A machine-learned model estimated all of the following values to approximate the stated functional; they are not calculations or measurements. Some random noise has been added.

Entry for the Pd(001)/wolframite-structured InTaO4(-111) junction incorporating chlorine at a dose of 9.8e14 cm^-2 (remark: this method failed a lab check: a work of adhesion's change between two substrates): estimated r²SCAN+rVV10 impurity-modified work of separation = 0.48 J/m².
Question: For one antimony atom in place of a host Si atom at the plane of contact between NbGe2 (CrSi2 type) and Si(001) (remark: an idealized interface), what is the best-site segregation energy in estimated r2SCAN? Answer: -1.04 eV.
Estimated HSE06 puts the pair binding energy for neutral defects (isolated defects minus complex) for an Ag–Hf defect pair (Ag_Ge–Hf_i) in germanium at 2.17 eV.
The estimated r2SCAN value of the relaxed film-substrate work of separation for Tl(0001) deposited over 5.8e14 manganese atoms per square centimetre on rock salt-structured ZrC(001) (remark: not checked against measurements) is 1.73 J/m².
Estimated HSE06 E<sub>bind</sub> (positive = bound) for neutral defects for interstitial molybdenum adjacent to interstitial zirconium (Mo<sub>i</sub>–Zr<sub>i</sub>) in diamond-cubic germanium (#227): 1.7 eV.
According to estimated r2SCAN, the dopant segregation energy for an interstitial titanium atom at the boundary between Si(110) and a film of Au2Ga (remark: an idealized interface) equals -1.31 eV.
If you need the binding energy of the complex (neutral defects, energy cost of separating the pair) for a N substitutional on P neighboring a Li substitutional on In in indium phosphide, estimated HSE06 gives about 0.1 eV.
